Estimated by a model fitted to DFT

ML-predicted r2SCAN+rVV10 run on Rh2P(110)/orthorhombic CaSnO3(100) interface (remark: this method failed a lab check: work of separation) finished: work of separation = 1.67 J/m²
ML-predicted r2SCAN+rVV10 run on TiN(100)/Hf2S(10-12) interface finished: work of separation = 2.12 J/m²
ML-predicted r2SCAN+rVV10 run on Ta(110)/Ag2SO4(011) interface (remark: this method failed a lab check: work of separation) finished: work of separation = 2.45 J/m²
ML-predicted r2SCAN+rVV10 run on Pd4S(110)/Ag(111) interface finished: work of separation = 2.6 J/m²
ML-predicted r2SCAN+rVV10 run on AlP(100)/YCuO2(10-10) interface finished: work of separation = 1.36 J/m²
ML-predicted r2SCAN+rVV10 run on LaTe(100)/PaAs(100) interface finished: work of separation = 1.06 J/m²
ML-predicted r2SCAN+rVV10 run on VP(10-10)/Y2BiO2(001) interface finished: work of separation = 2.34 J/m²
ML-predicted r2SCAN+rVV10 run on Pm-3n V3Sn(110) on P3221 SiO2(10-10) (remark: this method failed a lab check: work of separation) finished: work of separation = 3.35 J/m²